PtLa4TeI2 (P2/m, #10) by ML-HSE → estimated energy gap 0.0 eV
Ga2TlAg3O6 (C2, #5) by an ML model of an optimally tuned hybrid with spin-orbit coupling → estimated energy gap 1.6 eV
Ti3Tl2NaH3F18 (P1, #1) by ML-HSE → estimated energy gap 5.3 eV
FrGaSi (P-6m2) by ML-HSE → estimated energy gap 0.1 eV
Cd2Si3Se7S (P1, #1) by ML-HSE06+D3 → estimated energy gap 3.0 eV
C12H14N4O6 (P-1) by ML-HSE → estimated energy gap 3.7 eV
AlGaAg2O4 (R-3m, #166) by ML-HSE → estimated energy gap 2.4 eV
Pd3Ce3Ba8O20 (P3m1, #156) by ML-HSE → estimated energy gap 3.3 eV
TiScCs2O3N (P21/m, #11) by ML-HSE → estimated energy gap 4.0 eV
AgLaCaS3 (P21/m, #11) by ML-HSE → estimated energy gap 1.8 eV
YBO3 (R3) by ML-G0W0 with spin-orbit coupling → estimated energy gap 8.0 eV
Nb2Ti3Sr4O15 (R-3m, #166) by ML-HSE → estimated energy gap 3.4 eV